Values estimated by a neural network for known or invented materials (not simulated directly):

Cu2ZnF6 in C2/c was studied in ML-DFT (r2SCAN), where its C33 equals 104 GPa.
monoclinic Bi4 Ca1 Ra5 in C2/m was studied in ML-r2SCAN+rVV10, where its C33 equals 39 GPa.
Within ML-r2SCAN+rVV10, Cs2ZnHfTe4 in C2/c is found to have a C33 of 28 GPa.
triclinic Ag3 Ca1 Cu1 Lu1 in P-1 was studied in ML-r2SCAN+rVV10, where its C33 equals 106 GPa.
Within ML-r2SCAN+rVV10, orthorhombic Ba5 Bi3 In1 P3 Zn2 in Cmc21 is found to have a C33 of 61 GPa.
orthorhombic Cu2 Fe4 Ti5 V1 in Immm was studied in ML-DFT (r2SCAN), where its C33 equals 207 GPa.
tetragonal Cu1 Nb8 in I4/mmm was studied in ML-DFT (r2SCAN), where its C33 equals 239 GPa.
Within ML-DFT (r2SCAN), Gd3Ag2Ge6Au4 in I4/mmm is found to have a C33 of 147 GPa.
TaVAu in Imma was studied in ML-DFT (r2SCAN), where its C33 equals 293 GPa.
Within ML-DFT (r2SCAN), orthorhombic In4 Lu5 Pd2 in Pbam is found to have a C33 of 116 GPa.
Within ML-DFT (r2SCAN), hexagonal Ge3 O27 Se6 Sr1 Ti1 in P63/mmc is found to have a C33 of 126 GPa.
Within ML-DFT (r2SCAN), Mg2NbRh3 in P4/mmm is found to have a C33 of 196 GPa.